Estimated by a model fitted to DFT

{"formula": "Fd-3m YNi2(100) on Fm-3m NaF(100)", "xc": "estimated r²SCAN+rVV10", "remark": "this method failed a lab check: work of separation", "work per unit area to separate the interface into two free surfaces [J/m^2]": 0.63}
{"formula": "ScPdSb(110) (F-43m)/RuSb2(110) (Pnnm)", "xc": "estimated r²SCAN+rVV10", "work per unit area to separate the interface into two free surfaces [J/m^2]": 1.62}